compound; space group; theory; r2SCAN gap with the coupling [eV]
TlNbNaTe4As; P-3m1, trigonal; ML-r2SCAN + spin-orbit coupling; 0.2
KCsB2Br8; P-3, trigonal; ML-r2SCAN + spin-orbit coupling; 5.3
O18H10N2; P-1, triclinic; ML-r2SCAN + spin-orbit coupling; 3.7
C5H8FN5O6; P-1, triclinic; ML-r2SCAN + spin-orbit coupling; 3.2
Ir3TiBa8S3O13; P1, triclinic; ML-r2SCAN + spin-orbit coupling; 0.4
AuBiO2; Pnma, orthorhombic; ML-r2SCAN + spin-orbit coupling; 1.0
C8H6Br2O4; P21/c, monoclinic; ML-r2SCAN + spin-orbit coupling; 2.6
PdFr2Br6; I422, tetragonal; ML-r2SCAN + spin-orbit coupling; 0.9
SbSiAsO6; P312, trigonal; ML-r2SCAN + spin-orbit coupling; 2.7
Nb2Ca2SrO8; R-3, rhombohedral; ML-r2SCAN + spin-orbit coupling; 5.0
CaSO4; Cmcm, orthorhombic; ML-r2SCAN + spin-orbit coupling; 7.0
In2LiS3Br; Cc, monoclinic; ML-r2SCAN + spin-orbit coupling; 2.4
Sc2PbSe4; Cmce, orthorhombic; ML-r2SCAN + spin-orbit coupling; 1.1
Cd3O6S; Cmc21, orthorhombic; ML-r2SCAN + spin-orbit coupling; 1.9
HfK2Cl2F4; I4/mmm, tetragonal; ML-r2SCAN + spin-orbit coupling; 6.3
K3Na3AlO4F; P63mc; ML-r2SCAN + spin-orbit coupling; 3.1